Estimates, from a fitted model

Nominal ML-estimated band gap of the thulium iron telluride TmFeTe3: 0.70 electron volts

Likewise, the potassium tantalum oxide KTa6O13 possesses an ML-estimated E_g of 0.05 eV.

Bear in mind that SmScFe2Sb4S11 has an ML-estimated band gap of 1.31 electronvolts.

The tabulated ML-estimated fundamental band gap of Cs3.94K0.06CuSb2Cl12 is 1.51 electron-volts.